| compound | space group | case | theory | remark | (1+/0) donor level above the valence band [eV] |
|---|---|---|---|---|---|
| AsF<sub>5</sub>Rb<sub>2</sub> | Cmcm, #63 | fluorine vacancy | ML-r²SCAN with HSE06 band edges | further charges may be stable | 3.72 |
| ErPO4 | I41/amd | N on O's site | ML-HSE06 | further charges may be stable; 4f levels left out | 1.36 |
| BaInP<sub>2</sub>Rb | C2/m, #12 | barium self-interstitial | ML-r²SCAN with HSE06 band edges | further charges may be stable | 1.40 |
| C<sub>26</sub>H<sub>20</sub>N<sub>2</sub>O<sub>2</sub>S<sub>4</sub> | P-1, #2 | hydrogen self-interstitial | ML-HSE06 | further charges may be stable | 1.06 |